| crystal | symmetry | theory | cohesive energy with SOC [eV atom⁻¹] |
|---|---|---|---|
| monoclinic In$_5$Sr$_4$Sn$_2$ | P2$_1$/m | ML-DFT-r2SCAN | 2.8 |
| tetragonal Ba$_4$SrLaAg$_{12}$ | I$\bar{4}$ | ML-DFT-r2SCAN | 3.0 |